{"compound": "Cu2Ni4La3", "space_group": "C2/m", "method": "ML-DFT (r2SCAN)", "elastic constant (C11) [GPa]": 109}
{"compound": "LaB4", "space_group": "P4/mbm", "method": "ML-DFT (r2SCAN)", "elastic constant (C11) [GPa]": 401}
{"compound": "pyrochlore Sn2Dy2O7", "method": "ML-DFT (r2SCAN)", "elastic constant (C11) [GPa]": 336}
{"compound": "ZnCu3Te4", "space_group": "P-43m", "method": "ML-r2SCAN+rVV10", "elastic constant (C11) [GPa]": 64}
{"compound": "K3TiF7", "space_group": "Cm", "method": "ML-DFT (r2SCAN)", "elastic constant (C11) [GPa]": 53}
{"compound": "GaMg2CuTe4", "space_group": "I-42m", "method": "ML-DFT (r2SCAN)", "elastic constant (C11) [GPa]": 59}
{"compound": "Cu16Fe7Zr6", "space_group": "Fm-3m", "method": "ML-DFT (r2SCAN)", "elastic constant (C11) [GPa]": 220}
{"compound": "NpZr5O5", "space_group": "I41/amd", "method": "ML-DFT (r2SCAN)", "elastic constant (C11) [GPa]": 344}
{"compound": "NbVSrS6", "space_group": "P3", "method": "ML-r2SCAN+rVV10", "elastic constant (C11) [GPa]": 89}
{"compound": "Mn2BaSe3", "space_group": "Pmc21", "method": "ML-r2SCAN+rVV10", "elastic constant (C11) [GPa]": 70}
{"compound": "Mn2Ni9Au", "space_group": "P4/mmm", "method": "ML-DFT (r2SCAN)", "elastic constant (C11) [GPa]": 264}
{"compound": "MnCoB9As6Pd3", "space_group": "Immm", "method": "ML-DFT (r2SCAN)", "elastic constant (C11) [GPa]": 273}